Output of a DFT surrogate for real and hypothetical materials

Calculations on CsLaMnBr6 in P312 with ML-r2SCAN+U+rVV10 shifted to the HSE06 gap yield an optical absorption coefficient for vertical transitions at a wavelength of 589 nm of 0 per μm.
Calculations on monoclinic Tl₂HgF₈ (thallium mercury fluoride) in C2/m, no. 12 with ML-r2SCAN shifted to the HSE06 gap yield an optical absorption coefficient for vertical transitions at a wavelength of 589 nm of 0 per μm.
Calculations on tetragonal Ba₃Sr₉Mo₄O₂₄ (barium strontium molybdenum oxide) in I4₁/amd, no. 141 with ML-r2SCAN shifted to the HSE06 gap yield an optical absorption coefficient for vertical transitions at a wavelength of 589 nm of 0 per μm.
Calculations on orthorhombic AcClI₂ in Cmcm, no. 63 with ML-r2SCAN+rVV10 shifted to the HSE06 gap yield an optical absorption coefficient for vertical transitions at a wavelength of 589 nm of 0 per μm.
With ML-r2SCAN+U shifted to the HSE06 gap, we obtain for Li2Zn3F8 in C2/m an optical absorption coefficient for vertical transitions at a wavelength of 589 nm of 0 per μm.
Calculations on triclinic Cd₃Ce₂O₁₂Po₂Sr in P1, no. 1 with ML-r2SCAN shifted to the HSE06 gap yield an optical absorption coefficient for vertical transitions at a wavelength of 589 nm of 0 per μm.
Calculations on cubic Ca₂BiTaO₆ (calcium bismuth tantalum oxide) in Pn-3, no. 201 with ML-r2SCAN shifted to the HSE06 gap yield an optical absorption coefficient for vertical transitions at a wavelength of 589 nm of 0 per μm.
With ML-r2SCAN shifted to the HSE06 gap+SOC, we obtain for triclinic Ga₃S₆Sb in P1, no. 1 an optical absorption coefficient for vertical transitions at a wavelength of 589 nm of 0 per μm.
With ML-r2SCAN+rVV10 shifted to the HSE06 gap, we obtain for Cs2S in C2 an optical absorption coefficient for vertical transitions at a wavelength of 589 nm of 0 per μm.
Calculations on rhombohedral Br₃I₃ORb₈ in R-3m, no. 166 with ML-r2SCAN+rVV10 shifted to the HSE06 gap yield an optical absorption coefficient for vertical transitions at a wavelength of 589 nm of 0 per μm.
With ML-r2SCAN+U shifted to the HSE06 gap, we obtain for triclinic TiAs₂O₇ (titanium pyroarsenate) in P-1, no. 2 an optical absorption coefficient for vertical transitions at a wavelength of 589 nm of 0 per μm.
With ML-r2SCAN+rVV10 shifted to the HSE06 gap, we obtain for C13Sc11F2N3O3 in P21 an optical absorption coefficient for vertical transitions at a wavelength of 589 nm of 3 per μm.